ML-r²SCAN with HSE06 band edges predicts that the $\mathrm{Cl_{S}}$ defect in triclinic Bi$_{24}$PtS$_{48}$Sb$_7$ (space group P1) (in the growth that favours it most) (remark: further charges may be stable) has a formation energy with Fermi level in mid gap of 0.15 eV.